Estimates, from a fitted model

# ML-estimated Debye temperature Θ_D [K]; ML-estimated coefficient of thermal expansion [10⁻⁶/K]; ML-estimated average volume per atom [Å³]; ML-estimated modulus of compression [GPa]; ML-estimated heat conductivity [W/(m K)]
HfMg2, 283 14 22 64 24
Zn6Cd3Sb2As4, 210 16 22 57 1.3
HfPtRh2, 368 9 15.2 244 46
InBe2O2, 422 15 11.5 90 26
ScBAs (P-62m), 484 10 14.6 117 20
Na0.6Mn0.1Co0.9O2, 380 15 11.2 87 5.4
MoCl6, 170 34 26 11.3 1.5
Ta3Si (P42/n), 301 7.0 16.7 221 4.3
Ta2Ge0.3Pt3.7, 261 8 15.9 254 11
LaNbGe3, 319 11 20 104 3.4
LuFe4Si, 386 11 13.8 148 13
EuAs2Ru2, 245 15 18.8 58 11
Li5IrSn14, 229 20 22 55 18
InCo3, 286 14 13.2 144 19
DyMgAgP2, 316 12 20 70 2.1
YbIrAs, 213 11 18.2 139 4.9
WOs2, 420 5.6 14.6 374 42
CaCoPb, 210 18 22 48.1 7.2
Ti3CuICl9, 184 22 25 15.6 0.8
SrSnHg, 195 19 29 41.2 1.4
CoGeS, 520 10 14.4 128 9
Nd2CdS4 (I-43d), 248 9 25 73 1.8
Mn6Mo6C, 424 10 12.9 228 5.1
Mn2.66Pt4.92Pd0.08B2 (P4/mbm), 268 11 13.1 210 14
Tl2Ni3, 231 17 15.8 105 14
SrCaY2O5 (Immm), 470 11 14.6 117 2.0
Nd2Te2S7, 233 14 25 43.0 1.2
Nb3Rh0.2Au0.8, 276 8 17.5 208 8
Al18In3Ti2, 373 17 17.9 80 20
Ga4SiO8, 599 5.7 10.6 179 7.8
MgTaNbAgAu, 253 10 17.5 145 25
FeSiRh2, 376 10 12.9 242 32